{"compound": "MgZn5Sb2O10", "space_group": "Pmc21", "method": "ML-HSE06", "predicted smallest same-k valence-to-conduction gap with SOC [eV]": 2.21}